Estimates for ideal, clean interfaces

When R-3m SnSb2Te4 (0001) on top of P63/mmc InGaO3 (0001) is calculated with estimated r2SCAN+rVV10, the work of interfacial separation is 0.24 J m⁻².